Estimates, from a fitted model

# ML-estimated elastic constant C12 [gigapascals]; ML-estimated volume modulus [GPa]; ML-estimated thermal conductivity k [W/(m K)]; ML-estimated elastic modulus [GPa]
Fe2.925Ca0.081Mg0.069Mn0.06Al1.84Si3F12, 48 75 2.05 99
Sc0.3In0.7GaZnO4, 140 170 8.4 174
Ta0.99Nb0.01B1.97, 140 340 75 549
Cr3.27Pd0.73, 90 170 10.1 210
cubic Ti0.59Ni1.41 [Pm-3m, No. 221], 160 180 25.0 208
K3CoBrO5, 23 31 1.24 34.8
La1.89Sr0.11CuO4, 90 140 3.13 184